Estimated by a model fitted to DFT

A pair made of Cu at an interstitial site and a W-on-Hf substitution in monoclinic hafnium oxide (space group P2_1/c) was studied in estimated HSE06 hybrid DFT, where its binding energy Eb for (W_Hf-Cu_i)[4+] formed from W_Hf[2+] + Cu_i[2+] (positive means attraction) equals -0.71 eV.
Within estimated HSE06 hybrid DFT, a pair made of Na at an interstitial site and Fe at an interstitial site in diamond cubic silicon (space group Fd-3m) is found to have a binding energy Eb for Fermi level at the valence band maximum (positive means attraction) of -0.25 eV.
Within surrogate HSE06 hybrid DFT, a pair made of Cr at an interstitial site and a C-on-O substitution in monoclinic gallium oxide (remark: shallow levels aren't counted) is found to have a donor level (+/0) above Ev of 2.83 eV.
Within estimated r2SCAN meta-GGA, diffusion of interstitial Ta in gallium antimonide (space group F-43m) (zinc-blende, net charge 0) is found to have a migration barrier of 1.43 eV.